Machine-learning estimates, not calculations

{"formula": "SiC", "case": "Ti atom at an interstitial site [+4], 4H", "xc": "surrogate HSE06", "energy barrier for diffusion (excluding formation) [eV]": 2.49}